These notes report only estimates from a machine-learned model of what the named methods would give, not calculations or measurements. Some random noise has been added.

The short answer is that the estimated r2SCAN+rVV10 interfacial work of separation (both surfaces relaxed, impurity retained by the one that binds it more strongly) for Ir(111)/OsB₂(110) with 9.0 H atoms per square nanometre between film and substrate (remark: this method has passed no lab check, and failed one on pairs that react) is about 2.3 J m-2.
Note that the estimated HSE E_b (neutral defects, isolated defects minus complex) for a Co_{Cd}-Li_{Cd} pair in cubic cadmium telluride is 1.4 eV.
System: the Ni(111)/BaF₂(111) stack with a sheet density of 3.0e14 Si atoms per cm² between the layers (remark: not checked against measurements); functional: estimated r²SCAN; relaxed work of separation (impurity left on the energetically preferred surface): 0.4 J m-2.
The value we adopt for the estimated HSE complex binding energy (positive = bound) for neutral defects of Sn_Si–Ru_Si in Si (elemental silicon) is 0.2 eV.
System: the Fe(i)-C(i) associate in Ge; functional: estimated HSE; association energy (neutral pair from neutral constituents, positive means attraction): 2.0 eV.
The table lists the estimated r²SCAN relaxed interfacial work of separation for Rh(111) on IrO₂(101) with N at 0.80 monolayer coverage trapped beneath the film (remark: not checked against measurements) as 1.38 J m-2.
